Surrogate-model predictions

{"formula": "ferroelectric orthorhombic HfO₂", "case": "chromium at an interstitial site paired with fluorine at an interstitial site", "xc": "estimated HSE06", "remark": "shallow levels aren't counted", "transition level below conduction band (+2/+1) [eV]": 3.74}
{"formula": "hexagonal GeO₂", "case": "carbon dopant on a germanium site paired with sodium at an interstitial site", "xc": "estimated HSE06", "remark": "shallow levels aren't counted", "transition level below conduction band (+1/0) [eV]": 1.04}
{"formula": "beta-Si₃N₄", "case": "aluminum dopant on a silicon site paired with manganese at an interstitial site", "xc": "ML-predicted HSE06", "remark": "shallow levels aren't counted", "transition level below conduction band (0/-1) [eV]": 2}
{"formula": "α-GaN", "case": "indium dopant on a gallium site paired with a gallium monovacancy", "xc": "estimated HSE06", "remark": "shallow levels aren't counted", "transition level below conduction band (0/-1) [eV]": 1.81}
{"formula": "monoclinic ZrO2", "sg": "P21/c", "case": "Ba on Zr's site next to S on O's site", "xc": "ML-HSE06", "remark": "shallow levels aren't counted", "transition level below conduction band (+2/0) [eV]": 3.12}
{"formula": "4H-SiC", "sg": "P63mc", "case": "Si on C's site next to W on C's site", "xc": "estimated HSE06", "remark": "shallow levels aren't counted", "transition level below conduction band (+2/+1) [eV]": 1.34}